Estimates from a network trained on simulations for possibly hypothetical materials.

Within ML-r2SCAN, Cu2AuZn [F-43m] is found to have an energy of formation of -0.10 eV per atom.